Neural-network predictions for possibly hypothetical materials.

LaBMg (space group #119) / ML-DFT (r2SCAN) / plasma frequency: 3.0 eV
Nb3Ru2In4 (space group C2) / ML-r2SCAN, from the Fermi surface / mean plasma frequency: 2.2 eV
Hf₅Sb₃ (space group #166) / ML-r2SCAN, from the Fermi surface / mean plasma frequency: 2.9 eV
In₃Al₃Ta₃Zr₃N₂ (space group #160) / ML-DFT (r2SCAN) / plasma frequency: 3.2 eV